Machine-learning estimates for possibly hypothetical materials (not calculations).

- amorphous Bi–Si–Se (36 at.% Bi, 25 at.% Si and 39 at.% Se): ML-DFT (r2SCAN) (remark: a learned potential made the glass) static k value 16.8
- amorphous HfAlSiON (15 at.% Hf, 12.4 at.% Al, 10.1 at.% Si, 50 at.% O and 12.5 at.% N): ML-DFT (r2SCAN) (remark: a learned potential made the glass) static k value 12.2
- amorphous tantalum bismuth silicon lanthanum oxide (Bi/(Ta+Bi+Si+La) = 0.19, Si/(Ta+Bi+Si+La) = 0.12, La/(Ta+Bi+Si+La) = 0.11): ML-DFT (r2SCAN) (remark: a learned potential made the glass) static k value 18.8
- amorphous Si88Mg12 oxynitride with 43% N: ML-DFT (r2SCAN) (remark: a learned potential made the glass) static k value 6.66
- amorphous Al50Sr26Si24 oxide: ML-DFT (r2SCAN) (remark: a learned potential made the glass) static k value 8.3
- amorphous Ti56Y44 oxynitride with 30% N: ML-DFT (r2SCAN) (remark: a learned potential made the glass) static k value 26.1
- amorphous Ag–Ge–Te–Se (23 at.% Ag, 16 at.% Ge, 53 at.% Te and 8 at.% Se): ML-DFT (r2SCAN) (remark: a learned potential made the glass) static k value 28.8
- amorphous Ge–Si–Se (38 at.% Ge, 27 at.% Si and 35 at.% Se): ML-DFT (r2SCAN) (remark: a learned potential made the glass) static k value 14.7